Surrogate-model predictions

formula; method; remark; work of separation [J/m²]
trigonal Ti2O (10-10) deposited on tetragonal RbAgO (101); surrogate r2SCAN+rVV10; this method failed a lab check: work of separation; 2.65
cubic Ba3SnO (110) deposited on cubic ZrW2 (110); surrogate r2SCAN+rVV10; -; 1.82
tetragonal RuO2 (100) deposited on cubic Au (111); surrogate r2SCAN+rVV10; -; 0.91
P41212 MgAs4(100) on Fm-3m MgSe(100); surrogate r2SCAN+rVV10; -; 0.3